{"formula": "V₂Ga₅ on ZnTe(001)", "xc": "ML-r2SCAN with HSE06 band edges", "remark": "this method failed a lab check", "barrier height Φ_Bn [eV]": 1.17}
{"formula": "Sc₅Pb₃ on SiGe(001)", "xc": "ML-r2SCAN with HSE06 band edges", "remark": "this method failed a lab check", "barrier height Φ_Bn [eV]": 0.31}
{"formula": "YGa₆ on CdTe(001)", "xc": "ML-r2SCAN with HSE06 band edges", "remark": "this method failed a lab check", "barrier height Φ_Bn [eV]": 0.13}
{"formula": "AuSn on AlN(0001)", "xc": "ML-r2SCAN with HSE06 band edges", "remark": "this method failed a lab check", "barrier height Φ_Bn [eV]": 2.34}